Machine-learning estimates, not calculations

Crystal & Space group & Case & Theory & Result \\
\hline
c-elemental silicon & - & Na$_\text{i}$-Cl$_\text{i}$ complex & ML-predicted HSE06 & complex binding energy for (Cl$_\text{i}$-Na$_\text{i}$)$^{2+}$ formed from Cl$_\text{i}^{1+}$ + Na$_\text{i}^{1+}$ (isolated defects minus complex) -0.06 eV \\
C & Fd-3m & P on C's site next to interstitial H & ML-predicted HSE06 & complex binding energy for (P$_\text{C}$-H$_\text{i}$)$^{0}$ formed from P$_\text{C}^{1+}$ + H$_\text{i}^{1-}$ (isolated defects minus complex) 1.49 eV \\
c-indium sesquioxide & - & V$_\text{In}$-P$_\text{In}$ complex & ML-estimated HSE06 & complex binding energy for (P$_\text{In}$-V$_\text{In}$)$^{3+}$ formed from P$_\text{In}^{2+}$ + V$_\text{In}^{1+}$ (isolated defects minus complex) 0.88 eV \\
rutile (titanium(IV) oxide) & - & Si$_\text{Ti}$-Nb$_\text{Ti}$ complex & ML-predicted HSE06 & complex binding energy for Fermi level at the host's own trapped hole's level (isolated defects minus complex) 0.01 eV \\
3C-carborundum & - & Cr$_\text{i}$-Cl$_\text{C}$ complex & estimated HSE06 & complex binding energy for (Cl$_\text{C}$-Cr$_\text{i}$)$^{4+}$ formed from Cl$_\text{C}^{3+}$ + Cr$_\text{i}^{1+}$ (isolated defects minus complex) -1.4 eV \\
monoclinic zirconium oxide & - & V$_\text{Zr}$-S$_\text{O}$ complex & ML-estimated HSE06 & complex binding energy for (S$_\text{O}$-V$_\text{Zr}$)$^{2+}$ formed from S$_\text{O}^{2+}$ + V$_\text{Zr}^{0}$ (isolated defects minus complex) 6.29 eV \\
zinc-blende gallium monoarsenide & - & vanadium interstitial defect neighboring a H interstitial defect & surrogate HSE06 & complex binding energy for (H$_\text{i}$-vanadium$_\text{i}$)$^{2+}$ formed from H$_\text{i}^{1+}$ + vanadium$_\text{i}^{1+}$ (isolated defects minus complex) 0.22 eV \\
beta-trisilicon tetranitride & - & Ge$_\text{Si}$-As$_\text{N}$ complex & ML-predicted HSE06 & complex binding energy for Fermi energy at the valence band edge (isolated defects minus complex) 0.57 eV \\
baddeleyite-type hafnium dioxide & - & Cu$_\text{i}$-O$_\text{Hf}$ complex & ML-predicted HSE06 & complex binding energy for (O$_\text{Hf}$-Cu$_\text{i}$)$^{3+}$ formed from O$_\text{Hf}^{1+}$ + Cu$_\text{i}^{2+}$ (isolated defects minus complex) 0.72 eV \\
theta-Al2O3 & C2/m & interstitial Cr next to interstitial F & ML-HSE06 & complex binding energy for neutral defects (isolated defects minus complex) 4.32 eV \\
α-gallium mononitride & - & Zn$_\text{Ga}$-Y$_\text{Ga}$ complex & ML-predicted HSE06 & complex binding energy for (Y$_\text{Ga}$-Zn$_\text{Ga}$)$^{0}$ formed from Y$_\text{Ga}^{0}$ + Zn$_\text{Ga}^{0}$ (isolated defects minus complex) 0.12 eV \\
cuprite dicopper oxide & - & H$_\text{i}$-S$_\text{O}$ complex & surrogate HSE06 & complex binding energy for (S$_\text{O}$-H$_\text{i}$)$^{1+}$ formed from S$_\text{O}^{0}$ + H$_\text{i}^{1+}$ (isolated defects minus complex) 0.16 eV \\